Surrogate-model predictions

Within ML-estimated r2SCAN+rVV10, a hexagonal Co(10-10)/NiS(11-20) stack is found to have an ideal work of separation of 2.82 J m⁻².
Within ML-estimated r2SCAN+rVV10, a Mn₂Au(001)/LaCuO₂(01-12) stack (remark: this method failed a lab check: work of separation) is found to have an ideal work of separation of 1.47 J m⁻².
P-421c Pd4S(001) on R-3m Bi2Te2Se(0001) was studied in ML-estimated r2SCAN+rVV10 (remark: this method failed a lab check: work of separation), where its ideal work of separation equals 1.52 J m⁻².
Within ML-estimated r2SCAN+rVV10, NiAl(110) bonded to orthorhombic perovskite-structured SrSnO₃(001) (remark: this method failed a lab check: a work of adhesion's change between two substrates) is found to have an ideal work of separation of 2.07 J m⁻².
Within ML-estimated r2SCAN+rVV10, V(110) on PbF2(110) (fluorite structure) (remark: this method failed a lab check: a work of adhesion's change between two substrates) is found to have an ideal work of separation of 1.83 J m⁻².
Within ML-estimated r2SCAN+rVV10, Zr(0001) bonded to β-YF3-structured YF₃(111) (remark: this method failed a lab check: a work of adhesion's change between two substrates) is found to have an ideal work of separation of 1.29 J m⁻².
Within ML-estimated r2SCAN+rVV10, a TlAgTe(001)/cubic C(111) stack is found to have an ideal work of separation of 1.53 J m⁻².
Cmcm BaZnOS(110) on Fd-3m Mg2GeO4(111) was studied in ML-estimated r2SCAN+rVV10, where its ideal work of separation equals 1.89 J m⁻².
a Ti(10-10)/LuMg(111) stack was studied in ML-estimated r2SCAN+rVV10, where its ideal work of separation equals 3.14 J m⁻².
Within ML-estimated r2SCAN+rVV10, a TmAu(110)/GaAs(110) stack (remark: this method failed a lab check: work of separation) is found to have an ideal work of separation of 1.71 J m⁻².
a Li₂Te(111)/SrMg₂As₂(10-11) stack was studied in ML-estimated r2SCAN+rVV10, where its ideal work of separation equals 0.71 J m⁻².
Within ML-estimated r2SCAN+rVV10, P63/mmc Zr3Al3C5(0001) on Pm-3m TmIn3(111) is found to have an ideal work of separation of 2.25 J m⁻².
I4/mmm Dy2O2Te(101) on P-3m1 MgI2(0001) was studied in ML-estimated r2SCAN+rVV10, where its ideal work of separation equals 0.27 J m⁻².
Within ML-estimated r2SCAN+rVV10, a TiO₂(100) (P4₂/mnm)/LaOS(201) stack is found to have an ideal work of separation of 0.98 J m⁻².
a Mg(0001)/Fe₄N(110) stack was studied in ML-estimated r2SCAN+rVV10, where its ideal work of separation equals 1.99 J m⁻².
P63/mmc Ti2GaN(0001) on P21212 Pd7Se4(100) was studied in ML-estimated r2SCAN+rVV10, where its ideal work of separation equals 4.23 J m⁻².